Estimates from a network trained on simulations for materials that may not exist (not simulated directly)

| Crystal | Space group | System | Theory | Remark | Result |
|---|---|---|---|---|---|
| rhombohedral Ti₅Cd₄N₃ | R3̄m | - | ML-PBEsol | - | intrinsic resistivity at 300 K 22.7 uOhm cm |
| Al₀.₁₂₅Ga₀.₈₇₅As₀.₉₃₇₅P₀.₀₆₂₅/InₓAl₁₋ₓAs (x = 0.75) heterojunction on InAs(001) | - | - | ML-HSE06+SOC | this method failed a lab check | band offset CBM(second layer) − CBM(first layer) 0.01 eV |
| orthorhombic MgY₂O₄ | Pnma | - | ML-r2SCAN | without LO-TO splitting | highest-frequency Γ mode without LO–TO splitting 754 1/cm |
| monoclinic Ca₂Si₃O₈ | C2/m | (3 1 2̄)-oriented surface | ML-r²SCAN+U+rVV10 | - | specific surface energy 0.91 J/m^2 |
| amorphous S65W35 oxide | - | - | ML-r²SCAN+rVV10 | a learned potential made the glass | formation energy relative to the pure elements -1.89 eV/atom |
| amorphous Ge–Se (13 at.% Ge and 87 at.% Se) | - | - | an ML model of a learned potential | - | mass density (ρ) 4.01 g/cm³ |
| rhombohedral La₅Hf₃C₈ | R3̄m | Hf–La antisite pair, charge: 0 | ML-r2SCAN | - | energy cost of swapping two nearby atoms 1.26 eV |
| β-Al1.25Ga0.75O3/β-Al1.5In0.25Ga0.25O3 on β-Ga2O3(001) | - | - | an ML model of a dielectric-dependent hybrid+SOC | this method failed a lab check | band offset CBM(second layer) − CBM(first layer) -0.22 eV |
| amorphous Hf67La15Nb13Al5 oxide | - | - | ML-r²SCAN+rVV10 | a learned potential made the glass | formation energy relative to the pure elements -3.62 eV/atom |
| LaInO3/La0.5Y0.5Al0.25Sc0.75O3 on BiAlO3(001) | - | - | an ML model of a dielectric-dependent hybrid+SOC | this method failed a lab check | band offset VBM(first layer) − VBM(second layer) 0.31 eV |
| crystalline W₃AlN₄ on amorphous HfSiO₄ | - | - | ML-r2SCAN | a learned potential made the glass; this method failed a lab check | effective work function (EWF) 4.50 eV |
| tetragonal TeO₂(100) covered by rhombohedral Bi₂Te₂Se(0001) | - | - | ML-r²SCAN+rVV10 with HSE06 band edges | - | band offset VBM(film) − VBM(substrate) 1.07 eV |